1. Ca3In2Pt3O12 (Ia-3d), S incorporated on the O sublattice (S_O), at the defect's most favorable μ limit: ML-r2SCAN with HSE06 band edges (remark: further charges may be stable) energy of defect formation with the Fermi level at the gap centre 3.80 eV
2. ordered InAs0.5P0.5 (P-4m2), Mg incorporated on the In sublattice (Mg_In), at the defect's most favorable μ limit: ML-r2SCAN+rVV10 with HSE06 band edges (remark: further charges may be stable) energy of defect formation with the Fermi level at the gap centre 0.58 eV
3. V2W2O11 (Pnma), vanadium-on-W antisite, at the defect's most favorable μ limit: ML-r2SCAN with HSE06 band edges (remark: further charges may be stable) energy of defect formation with the Fermi level at the gap centre 1.28 eV
4. Cu2ZnSiTe3S (Cm), Mn incorporated on the Cu sublattice (Mn_Cu), at the defect's most favorable μ limit: ML-r2SCAN with HSE06 band edges (remark: further charges may be stable) energy of defect formation with the Fermi level at the gap centre 0.84 eV
5. magnesium selenide (MgSe) (F-43m), Mg vacancy (V_Mg), at the defect's most favorable μ limit: ML-r2SCAN+rVV10 with HSE06 band edges (remark: further charges may be stable) energy of defect formation with the Fermi level at the gap centre 1.85 eV
6. zirconium orthogermanate (ZrGeO4) (C2/m), Ag interstitial (Ag_i): an ML model of the study of a defect (r2SCAN, against HSE06's band edges) (remark: further charges may be stable) defect formation enthalpy at mid-gap EF under the growth conditions most favourable to the defect 2.44 eV
7. SrMgAs3O2N5 (P21/c), O vacancy (V_O), at the defect's most favorable μ limit: ML-r2SCAN with HSE06 band edges (remark: further charges may be stable) energy of defect formation with the Fermi level at the gap centre 1.25 eV
8. LiAgZnSnTe4 (I-4), Co interstitial (Co_i): an ML model of the study of a defect (r2SCAN+rVV10, against HSE06's band edges) (remark: further charges may be stable) defect formation enthalpy at mid-gap EF under the growth conditions most favourable to the defect 1.83 eV